Estimates, from a fitted model

compound | ML-estimated volume per atom [Å³]
Cs2AgBiF6 is 20.3
Ca2CdBrO2 is 18.18
Fe3As2O8 is 12.11
Nd4S3O4 is 18.61
Cs4CdCl6 is 35.5
Na24Si34C102 is 12.25
Mn2FeF6 is 12.75
BLu3Tl (Pm-3m) is 22.3
KRb2AgF6 is 18.16
Sm2AlHgSbO8 is 12.81
TeCrO4 is 11.66
Mg3Tl2Se6O18 is 14.59
CrSe3 is 21.0
NbSeCuPt is 16.21
SnH8C5SYBr3 is 15.97
Tb0.6Sm0.4CuMo2O8 is 14.57
Cs2Sn3HgO8 (P212121) is 17.34
H10PdP3N2Cl2O is 12.32
Lu2PbAu2 is 22.5
Ag5BiO5 (Cm) is 15.06
K5Al3F14 is 14.74
Cd3PSe4Br is 26.4
K3AlS3 is 27.9
Yb2Ni2O5 is 11.15
SrSc2(GeO3)4 is 13.15
BaYb6Ge7O24 is 13.26
Na3YGe2O7 is 14.13
K2Y4BeIr2O12 is 12.97
Dy3IO7 is 13.97
Hf6Nd3N11 is 13.55
Sm2CoSi2 is 19.89
CaNi2Sb2H4O10 is 9.71